Surrogate-model predictions

1. P4/mmm FeNi(100) on Pm-3n Mo3Si(111): ML-r2SCAN+rVV10 work of separation 5.1 J/m²
2. Im$\bar{3}$m Fe (110)/Pnma Ni$_{2}$Ge (100) interface: ML-r2SCAN+rVV10 work of separation 3.7 J/m²
3. P4/mbm Hf3Si2(110) on Fm-3m La(111): ML-r2SCAN+rVV10 work of separation 3.18 J/m²
4. I$\bar{4}$2d CuBSe$_{2}$ (103)/F$\bar{4}$3m GaP (110) interface: ML-r2SCAN+rVV10 work of separation 0.7 J/m²
5. Cmcm Nb$_{2}$B$_{3}$ (010)/C2/c GdNbO$_{4}$ (110) interface: ML-r2SCAN+rVV10 (remark: this method failed a lab check: work of separation) work of separation 1.61 J/m²
6. I4/mcm Cr5B3(001) on Pnma LaGaO3(100): ML-r2SCAN+rVV10 (remark: this method failed a lab check: work of separation) work of separation 2.75 J/m²
7. I4/mcm Mo$_{5}$Si$_{3}$ (101)/Pbcn Mo$_{2}$C (010) interface: ML-r2SCAN+rVV10 work of separation 5.07 J/m²
8. I4/mmm Gd2BiO2(001) on P21/c ZnAs2(100): ML-r2SCAN+rVV10 (remark: this method failed a lab check: work of separation) work of separation 1.44 J/m²
9. Pd (111) in contact with Ni$_{2}$B (112): ML-r2SCAN+rVV10 (remark: this method has passed no lab check, and failed one on pairs that react) work of separation 4.07 J/m²
10. P6/mmm YCu$_{5}$ (10$\bar{1}$0)/I4/mmm ZrH$_{2}$ (101) interface: ML-r2SCAN+rVV10 work of separation 2.25 J/m²
11. P6/mmm BaAg5(10-10) on C2/c Cu6Sn5(001): ML-r2SCAN+rVV10 work of separation 1.82 J/m²
12. Cmcm Fe$_{3}$Al$_{2}$Si$_{4}$ (010)/Im$\bar{3}$m V (110) interface: ML-r2SCAN+rVV10 work of separation 3.84 J/m²